Estimates for ideal, clean interfaces

ML-r2SCAN+rVV10 gives a LaSe(100)/Zr$_{2}$Si(001) junction a work of separation of 1.76 J/m².

ML-r2SCAN+rVV10 predicts that Co(0001) bonded to orthorhombic perovskite-type NaTaO$_{3}$(001) (remark: this method failed a lab check: a work of adhesion's change between two substrates) has a work of separation of 1.27 J/m².

ML-r2SCAN+rVV10 gives Na(110) bonded to O-terminated delafossite-type PtCoO$_{2}$(0001) (remark: this method has passed no lab check, and failed one on pairs that react) a work of separation of 3.35 J/m².

ML-r2SCAN+rVV10 gives a Sc$_{2}$C(0001)/Nb$_{2}$O$_{5}$(100) junction (remark: this method failed a lab check: work of separation) a work of separation of 4.82 J/m².

ML-r2SCAN+rVV10 predicts that a WC(10$\bar{1}$0)/NbSi$_{2}$(10$\bar{1}$0) junction has a work of separation of 3.58 J/m².

ML-r2SCAN+rVV10 gives I4/mmm SrO2(001) on Fm-3m ScN(100) a work of separation of 0.72 J/m².

ML-r2SCAN+rVV10 predicts that a Hf(10$\bar{1}$0)/CaZnF$_{4}$(101) junction (remark: this method failed a lab check: work of separation) has a work of separation of 3.24 J/m².

ML-r2SCAN+rVV10 predicts that a TiGa$_{3}$(101)/BaS(100) junction (remark: this method failed a lab check: work of separation) has a work of separation of 0.77 J/m².

ML-r2SCAN+rVV10 predicts that CuZn(110) bonded to rock salt-type NaCl(110) (remark: this method failed a lab check: a work of adhesion's change between two substrates) has a work of separation of 0.44 J/m².

ML-r2SCAN+rVV10 gives R-3m BaSiF6(11-20) on R-3m RbLuSe2(10-14) a work of separation of 0.32 J/m².

ML-r2SCAN+rVV10 predicts that a Co$_{2}$FeSi(111)/hexagonal YSi$_{2}$(10$\bar{1}$0) junction has a work of separation of 4.21 J/m².

ML-r2SCAN+rVV10 predicts that P63mc MoN(11-20) on I41/amd YSi2(103) has a work of separation of 2.53 J/m².

ML-r2SCAN+rVV10 gives Cmcm ScGe2(010) on Pm-3m BaNbO3(100) a work of separation of 1.88 J/m².

ML-r2SCAN+rVV10 gives an AgScSe$_{2}$(10$\bar{1}$4)/AlNbO$_{4}$(20$\bar{1}$) junction a work of separation of 0.71 J/m².

ML-r2SCAN+rVV10 predicts that a ScAl$_{3}$(100)/In(101) junction has a work of separation of 1.48 J/m².

ML-r2SCAN+rVV10 gives a tetragonal YSi$_{2}$(001)/Ru(10$\bar{1}$0) junction a work of separation of 4.68 J/m².

ML-r2SCAN+rVV10 gives a CaS(100)/rhombohedral Al$_{2}$O$_{3}$(0001) junction a work of separation of 1.42 J/m².

ML-r2SCAN+rVV10 predicts that a TaSb$_{2}$(20$\bar{1}$)/Cs$_{2}$HgO$_{2}$(110) junction (remark: this method failed a lab check: work of separation) has a work of separation of 0.42 J/m².

ML-r2SCAN+rVV10 predicts that R-3m PdCoO2(0001) on P63/mmc Li3P(0001) (remark: this method failed a lab check: work of separation) has a work of separation of 2.61 J/m².

ML-r2SCAN+rVV10 predicts that a TaP(101)/Y$_{2}$BiO$_{2}$(103) junction has a work of separation of 1.53 J/m².

ML-r2SCAN+rVV10 predicts that a Ti$_{5}$Se$_{4}$(100)/Mo(110) junction has a work of separation of 2.06 J/m².

ML-r2SCAN+rVV10 predicts that Sc(0001) bonded to orthorhombic perovskite-type CaZrO$_{3}$(001) (remark: this method failed a lab check: a work of adhesion's change between two substrates) has a work of separation of 2.29 J/m².

ML-r2SCAN+rVV10 gives a ZrB$_{2}$(10$\bar{1}$1)/CdF$_{2}$(110) junction (remark: this method failed a lab check: work of separation) a work of separation of 1.91 J/m².

ML-r2SCAN+rVV10 gives a Hf$_{2}$Te(001)/InGaSb$_{2}$(100) [zincblende (110)] junction (remark: this method failed a lab check: work of separation) a work of separation of 0.75 J/m².